Within ML-r2SCAN, Hf<sub>5</sub>Sn<sub>3</sub>/GaN(10-10) is found to have an areal energy density of the interface of 0.04 J m⁻².
ML ZrNCl on a Pt(111) electrode was studied in ML-r2SCAN+rVV10 with HSE06 band edges (remark: this method failed a lab check), where its electron barrier height equals 0.64 eV.
amorphous Ge<sub>21</sub>S<sub>58</sub>Si<sub>21</sub> was studied in ML-r2SCAN+D3 (remark: a learned potential made the glass), where its formation energy equals -0.42 eV per atom.
A neutral Br vacancy in BaSrPBr (R3m) (Br-rich limit) was studied in ML-r2SCAN+rVV10, where its ΔE<sub>f</sub> equals 4.37 eV.
Sr<sub>2</sub>SnC<sub>3</sub> (Pmmm) was studied in ML-r2SCAN, where its average linear thermal expansivity at T = 300 K equals 12.7 ppm/°C.
a (01-12)-oriented LuNb<sub>3</sub>FeAs<sub>3</sub>N<sub>2</sub> surface (P3m1) was studied in ML-r2SCAN, where its surface energy per unit area equals 1.47 J m⁻².
Within ML-r2SCAN+rVV10, ML GaS on a ZrC(100) electrode is found to have an unrelaxed work of adhesion of 0.50 J m⁻².
Within ML-RPBE, a (210)-oriented TiNb<sub>2</sub>Mo surface (F-43m) is found to have a ΔE_O (RPBE) of -2.40 eV.
Si<sub>2</sub>CCu (I-42d) was studied in ML-HSE06, where its estimated energy band gap equals 0.00 eV.
MnO<sub>2</sub> in bilayer form was studied in ML-r2SCAN+rVV10 (remark: this method failed a lab check), where its work of separation equals 0.371 J m⁻².
a (11-22)-oriented Sc<sub>12</sub>Zn<sub>5</sub>Fe<sub>15</sub>Ru<sub>4</sub> surface (P-3m1) was studied in ML-r2SCAN, where its surface energy per unit area equals 1.92 J m⁻².
Ca<sub>2</sub>Eu<sub>2</sub>NbInH<sub>4</sub>I<sub>7</sub> (Pm) was studied in ML-r2SCAN+rVV10, where its average electron effective mass equals 1.28 m_e.
F on O's site in Li5AlO4 (Pbca) (in the growth that favours it most) was studied in ML-r2SCAN with HSE06 band edges (remark: further charges may be stable), where its formation energy ΔE<sub>f</sub> with the Fermi level at the center of the bandgap equals -0.04 eV.
Ti<sub>3</sub>B<sub>4</sub>(001) (Immm) on a Cu<sub>3</sub>Al(100) (Pmmn) substrate was studied in ML-r2SCAN+rVV10 (remark: this method failed a lab check), where its work of separation equals 3.07 J m⁻².
Within ML-r2SCAN+rVV10, Ni<sub>3</sub>P(110) (I-4) on a CaNb<sub>2</sub>O<sub>6</sub>(011) (P2<sub>1</sub>/c) substrate (remark: this method failed a lab check) is found to have a work of separation of 0.89 J m⁻².
Within ML-r2SCAN, the Re<sub>3</sub>Au/a-Al<sub>2</sub>O<sub>3</sub> interface (remark: a learned potential made the glass) is found to have an unrelaxed W<sub>sep</sub> of 0.94 J m⁻².
ScIr/BeTe(001) was studied in ML-r2SCAN, where its areal energy density of the interface equals 0.64 J m⁻².
SrCa<sub>23</sub>Zr<sub>4</sub>O<sub>32</sub> (Cmmm) was studied in ML-r2SCAN0, where its E<sub>form</sub> equals -3.34 eV per atom.
Within ML-HSE06, a (001)-oriented SnV<sub>4</sub>O<sub>12</sub> surface (C2) (from the bulk band edges) is found to have an E<sub>vac</sub> − E<sub>VBM</sub> of 9.83 eV.
Within ML-r2SCAN+rVV10, Pm-3m KMgF3(100) on Fm-3m ScSe(100) (remark: this method failed a lab check) is found to have a work of separation of 0.67 J m⁻².
La<sub>4</sub>IrPt (C2/c) was studied in ML-r2SCAN, where its estimated energy band gap equals 0.00 eV.
CaTe<sub>2</sub>O<sub>5</sub> (P4<sub>2</sub>/nbc) was studied in ML-r2SCAN, where its high-frequency dielectric constant equals 3.77.
a (101)-oriented BeFO<sub>4</sub> surface (P-1) (from the bulk band edges) was studied in ML-r2SCAN, where its E<sub>vac</sub> − E<sub>VBM</sub> equals 8.03 eV.
the crystalline Al<sub>3</sub>Tc/a-Al<sub>2</sub>O<sub>3</sub> interface was studied in ML-r2SCAN (remark: a learned potential made the glass), where its unrelaxed W<sub>sep</sub> equals 1.72 J m⁻².